A fitted model's guesses.

SrCa2SnS4 (Cm), (100) surface | ML-r2SCAN | γ_surf 0.37 J/m^2